Machine-learning estimates, not calculations

ML-predicted r2SCAN run on cuprite red copper oxide, Sb interstitial migration, +3 charge state finished: migration barrier = 0.94 eV
ML-predicted r2SCAN run on β-gallium sesquioxide, Ga-vacancy-assisted migration of Ga-site P, -1 charge state finished: migration barrier = 3.52 eV
ML-r2SCAN run on W (wolfram), W-vacancy-assisted migration of W-site Ba finished: migration barrier = 2.29 eV
ML-HSE06 run on 3C-carborundum in F-43m, No. 216, In–Pd defect pair (In_C–Pd_Si) finished: pairing energy (> 0 is attractive) for In_C• + Pd_Si× → (In_C–Pd_Si)• = 1.94 eV
surrogate HSE06 run on ferroelectric orthorhombic hafnium(IV) oxide, B–Si defect pair (B_Hf–Si_Hf) finished: pairing energy (> 0 is attractive) for neutral defects = 0.98 eV
surrogate HSE06 run on bixbyite scandium sesquioxide, B–vacancy defect pair (B_Sc–Vac_O) finished: pairing energy (> 0 is attractive) for neutral defects = 0.65 eV
ML-predicted HSE06 run on 2H-WSe2 in P63/mmc, Mg on W's site next to interstitial K (remark: shallow levels aren't counted) finished: (1−/2−) CTL above the VBM = 0.8 eV
surrogate HSE06 run on BN (boron nitride) in F-43m, No. 216, Re–Be defect pair (Re_B–Be_i) (remark: shallow levels aren't counted) finished: (3+/2+) CTL above the VBM = 1.82 eV